All results below come from a machine-learned surrogate that estimates what the named method would give; none is a calculation or measurement. Some random noise has been added.

The short answer is that the estimated r²SCAN work of adhesion (energy per area to part the interface into relaxed surfaces, leaving the impurity where the energy is lower) for the niobium (110)/tantalum hemicarbide (0001) (anti-CdI2 type) interface with H at 11.4 atoms per nm² (remark: not checked against measurements) is 3.93 J/m2.
For the yttrium (0001)/hafnium oxide (210) (polar orthorhombic hafnia structure) stack with 0.20 ML of S between the layers (remark: not checked against measurements), the estimated r²SCAN relaxed work of adhesion is about 2.0 J/m2.
This section concerns copper (001) on titanium carbide (110) (rock salt type) with 7.6 Mg atoms per square nanometre between them (remark: this method has passed no lab check, and failed one on pairs that react), whose relaxed separation work in estimated r2SCAN+rVV10 is about 2.3 J/m2.
Estimated relaxed work of adhesion for tungsten (110) on niobium pentoxide (111) (B-type pentoxide type) with 1.4e15 Cl atoms per square centimetre trapped beneath the film (remark: not checked against measurements) (estimated r²SCAN): 0.3 J/m2.
